compound & space group & theory & max. shear d coefficient [pC/N] \\
\hline
Ag2HgSiSeO3 & Cm, No. 8 & ML-r2SCAN meta-GGA & 37 \\
Rb6Sn3Bi2O10 & P2_12_12_1, No. 19 & ML-r2SCAN meta-GGA & 6.4 \\
WSeS & P63mc & ML-r2SCAN+rVV10 and r2SCAN & 1.90 \\
Li2CdGeSe4 & Pmn2_1, No. 31 & ML-r2SCAN meta-GGA & 10.0 \\
Tl2GeS3 & Cc, No. 9 & ML-r2SCAN meta-GGA & 44 \\
ScV3(AsO4)6 & R3 & ML-r2SCAN meta-GGA & 7.4 \\
La9Be3Al5GeSe4S21 & P6_3, No. 173 & ML-r2SCAN meta-GGA & 17.3 \\
BaAg2TiS4 & I222, No. 23 & ML-r2SCAN meta-GGA & 14.7 \\
BaIn4Cu2Te4S4 & P1 & ML-r2SCAN+rVV10 and r2SCAN & 16.4 \\
LaSnSbO6 & P312 & ML-r2SCAN meta-GGA & 3.9 \\
FeGa2(PO4)3 & C2, No. 5 & ML-r2SCAN+U and HSE06 & 10.1 \\
NaYSb2O7 & P2_1, No. 4 & ML-r2SCAN meta-GGA & 7.2 \\
MgCo4O12 & P1, No. 1 & ML-r2SCAN+U and HSE06 & 14.2 \\
BaP2N4 & Cc, No. 9 & ML-r2SCAN meta-GGA & 13.0 \\
PbCu2SnSe4 & I222 & ML-r2SCAN+rVV10 and r2SCAN & 56 \\
Sr4GeSe5 & I4 & ML-r2SCAN+rVV10 and r2SCAN & 21.3 \\
Ba2Sr6Ac4Ga3BS20 & P1, No. 1 & ML-r2SCAN meta-GGA & 12.6 \\
BaAg2HfS4 & I222 & ML-r2SCAN meta-GGA & 20.9 \\
NiRhNbO6 & P4_2nm, No. 102 & ML-r2SCAN+U and HSE06 & 15.3 \\
RaCdSiTe4 & Ama2, No. 40 & ML-r2SCAN+rVV10 and r2SCAN & 11.0 \\
La4NSe3Cl3 & P6_3mc, No. 186 & ML-r2SCAN meta-GGA & 6.3 \\
Cu6NbVS8 & P-4m2, No. 115 & ML-r2SCAN meta-GGA & 5.1 \\
TaVCu6As2Se11 & P-4m2, No. 115 & ML-r2SCAN meta-GGA & 4.9 \\
AcBO2Te & Cmc2_1, No. 36 & ML-r2SCAN meta-GGA & 2.24 \\